ML-r2SCAN with HSE06 band edges predicts that a vacant N site (Va_N) in BaSi6N8 [No. 44] (remark: further charges may be stable) has an acceptor level (−1/0) above Ev of 3.76 eV.

ML-r2SCAN with HSE06 band edges predicts that Cu at the Mg position (Cu_Mg) in magnesium silicide (Mg2Si) [No. 225] (remark: further charges may be stable) has an acceptor level (−1/0) above Ev of 0.01 eV.

ML-r2SCAN with HSE06 band edges gives As at the Ge position (As_Ge) in barium digermanate (BaGe2O5) [No. 64] (remark: further charges may be stable) an acceptor level (−1/0) above Ev of 3.30 eV.

ML-r2SCAN with HSE06 band edges gives Si at the As position (Si_As) in CsPaAs2 [No. 164] (remark: further charges may be stable) an acceptor level (−1/0) above Ev of 0.66 eV.

ML-DD-RSH-CAM gives Zr at the Y position (Zr_Y) in Y3InSe6 [No. 58] (remark: further charges may be stable) an acceptor level (−1/0) above Ev of 1.68 eV.

ML-r2SCAN with HSE06 band edges gives Ni on Sn's site in MgBeSn2P4 [I-4] (remark: further charges may be stable) an acceptor level (−1/0) above Ev of 0.71 eV.

ML-hybrid DFT (HSE06) gives N at the O position (N_O) in Sr2TiO3F2 [No. 129] (remark: further charges may be stable) an acceptor level (−1/0) above Ev of 1.87 eV.

ML-r2SCAN with HSE06 band edges gives Mg at the Ga position (Mg_Ga) in CuGaTeS [No. 9] (remark: further charges may be stable) an acceptor level (−1/0) above Ev of 0.02 eV.

ML-r2SCAN+rVV10 with HSE06 band edges gives the As self-interstitial (As_i) in In7AlAs8 [No. 216] (remark: further charges may be stable) an acceptor level (−1/0) above Ev of 0.76 eV.

ML-DD-RSH-CAM gives a vacant O site (Va_O) in C18H12MnN2O4 [No. 2] (remark: further charges may be stable) an acceptor level (−1/0) above Ev of 3.60 eV.

ML-r2SCAN with HSE06 band edges gives C vacancy in LiB13C2 [Imma] (remark: further charges may be stable) an acceptor level (−1/0) above Ev of 1.35 eV.

ML-hybrid DFT (HSE06) predicts that a vacant Li site (Va_Li) in SrLi2SnSe4 [No. 23] (remark: further charges may be stable) has an acceptor level (−1/0) above Ev of 0.33 eV.